Approximate values: calculated results with some random noise added.

For the minimum computed energy of the pair at 3.3 Å relative to the pair at its shortest separation (total charge 0) of a N atom occupying an O lattice site next to a P atom occupying a Si lattice site in HfSiO₄ (hafnium silicate) (I4₁/amd, #141), approximate r2SCAN meta-GGA yields 0.7 eV.
The approximate r²SCAN+rVV10 result for the W_sep of a tetragonal KN₃(100)/cubic ZrO₂(111) stack is 0.70 J/m².
For substitutional Te next to O in an interstitial position in silicon-I, the Eb for neutral pair from neutral constituents (isolated defects minus complex) at the approximate HSE06 hybrid DFT level of theory is 0.05 eV.
The table lists the approximate r²SCAN with HSE06 band edges p-type SBH for the Mo₂C/InGaAs₂(110) interface (remark: this method failed a lab check: a barrier's change between two contacts on one III–V crystal; this method failed a lab check: a barrier's change between two nitrides or other such compounds on Si or Ge) as about 1.22 eV.
In the approximate r²SCAN+rVV10 with HSE06 band edges description of ZrSSe on WTeS, the conduction band offset ΔEc (positive if lower in WTeS) is about -0.74 eV.
For a system consisting of AgMg(110) on a MgO(110) substrate (remark: this method failed a lab check: a work of adhesion's change between two substrates), the approximate r²SCAN+rVV10 W_sep is 1.73 J/m².
For an Y atom occupying a Hf lattice site next to an Y atom occupying a Zr lattice site in ordered Hf₀.₅Zr₀.₅O₂ (Pc, #7, chemically ordered alloy), the transition level (2-/0) above Ev expected from approximate r2SCAN meta-GGA is about 0.0 eV.
[approximate r2SCAN meta-GGA] The acceptor level (-/0) above Ev for a Ca atom occupying a Hf lattice site next to a Sr atom occupying a Hf lattice site in m-hafnia (remark: the host may rearrange around Ca_Hf–Sr_Hf(0); the host may rearrange around Ca_Hf–Sr_Hf(-1)) is about 0.06 eV.
Density functional theory with approximate r2SCAN meta-GGA puts the segregation energy E_seg from the Si₀.₂₅Ge₀.₇₅ interior for Se_Ge or Se_Si at the Ge/Si₀.₂₅Ge₀.₇₅(001) heterointerface (1.59×10¹⁴ cm⁻²) (remark: the alloy is an ordered stand-in) at -0.15 eV.
For a La atom occupying a Zr lattice site next to H in an interstitial position in monoclinic zirconium dioxide, approximate PBE0 gives the Eb for La(Zr)⁻ + Hᵢ⁺ → (La(Zr)–Hᵢ)⁰ (isolated defects minus complex) as 0.07 eV.
When interstitial Mg (Mgᵢ) diffusion in orthorhombic yttrium fluoride (Pnma, #62, charge state +2) is treated with approximate r2SCAN meta-GGA, the migration barrier along [0 1 0] is about 1.80 eV.
In approximate r2SCAN meta-GGA, the metastable acceptor level (-/0) above Ev associated with a N atom occupying an As lattice site next to a S atom occupying an As lattice site in zinc-blende gallium arsenide (F4̄3m, #216) (remark: the host may rearrange around N_As–S_As(-1)) is 0.5 eV.
Approximate HSE06 hybrid DFT | Ca on Al's site next to Si on Al's site in α-Al2O3 (R-3c) | metastable double acceptor level (2-/-) above Ev | 6.39 eV
With exchange and correlation described by approximate r²SCAN+rVV10, the W_sep for a cubic NiAl(110)/cubic Pd(100) stack is 3.81 J/m².
At the approximate HSE06 hybrid DFT level, the band offset shift (AlAs − GaAs) for B in place of Al or Ga at the interface of AlAs on GaAs(001) (1.56×10¹⁴ per cm²) is about 0.0 eV.
For Ag on Cd's site next to P on Te's site in zinc-blende CdTe (F-43m), approximate HSE06 hybrid DFT gives the Eb for Ag(Cd)⁻ + P(Te)⁻ → (Ag(Cd)–P(Te))²⁻ (isolated defects minus complex) as -0.5 eV.
Note on Cu-vacancy-assisted migration of Cu-site Ta in fcc copper (Fm3̄m, #225): 3D migration barrier with approximate r2SCAN meta-GGA is about 0.90 eV.
The predicted energy on the Ga site in the third GaN atomic layer relative to the main interface site for Fe_Al or Fe_Ga at the AlN/GaN(0001) interface (2.85×10¹⁴ cm⁻²), using approximate r2SCAN meta-GGA, is about 0.0 eV.
